{"compound": "cubic RhSi(110)/rhombohedral SnSb2Te4(0001) Schottky contact, coincidence cell 2", "method": "ML-r2SCAN+rVV10 with HSE06 band edges", "remark": "this method failed a lab check", "electron Schottky barrier [eV]": -0.04}
{"compound": "Cmcm TiSi2(021) on Pnma YGaO3(001)", "method": "ML-r2SCAN+rVV10 with HSE06 band edges", "remark": "this method failed a lab check", "electron Schottky barrier [eV]": 1.84}
{"compound": "cubic Au(110)/cubic GaN(110) Schottky contact", "method": "ML-r2SCAN+rVV10 with HSE06 band edges", "remark": "this method failed a lab check", "electron Schottky barrier [eV]": 1.16}
{"compound": "hexagonal Ti3Al(10-10)/monoclinic Bi2O3(010) Schottky contact", "method": "ML-r2SCAN+rVV10 with HSE06 band edges", "remark": "this method failed a lab check", "electron Schottky barrier [eV]": 0.94}
{"compound": "W(110) [Im-3m]/tetragonal Ba3TiS5(001) Schottky contact", "method": "ML-r2SCAN+rVV10 with HSE06 band edges", "remark": "this method failed a lab check", "electron Schottky barrier [eV]": 0.47}
{"compound": "hexagonal Zr(0001)/orthorhombic RuGa2(001) Schottky contact", "method": "ML-r2SCAN+rVV10 with HSE06 band edges", "remark": "this method failed a lab check", "electron Schottky barrier [eV]": 0.79}
{"compound": "P6/mmm YB2(11-20) on P63/mmc LiNbO2(0001)", "method": "ML-r2SCAN+rVV10 with HSE06 band edges", "remark": "this method failed a lab check", "electron Schottky barrier [eV]": 1.68}
{"compound": "hexagonal Tc(0001)/tetragonal SrHBr(001) Schottky contact", "method": "ML-r2SCAN+rVV10 with HSE06 band edges", "remark": "this method failed a lab check", "electron Schottky barrier [eV]": 1.55}
{"compound": "hexagonal AuSn(0001)/cubic Si(100) Schottky contact", "method": "ML-r2SCAN+rVV10 with HSE06 band edges", "remark": "this method failed a lab check", "electron Schottky barrier [eV]": 0.66}
{"compound": "trigonal Ag2F(10-10)/cubic MgO(100) Schottky contact", "method": "ML-r2SCAN+rVV10 with HSE06 band edges", "remark": "this method failed a lab check", "electron Schottky barrier [eV]": 4.53}
{"compound": "Fm-3m Ca(111) on F-43m ScPdSb(110)", "method": "ML-r2SCAN+rVV10 with HSE06 band edges", "remark": "this method failed a lab check", "electron Schottky barrier [eV]": 0.42}
{"compound": "trigonal ZrTe2(0001)/monoclinic HfO2(111) Schottky contact", "method": "ML-r2SCAN+rVV10 with HSE06 band edges", "remark": "this method failed a lab check", "electron Schottky barrier [eV]": 2.94}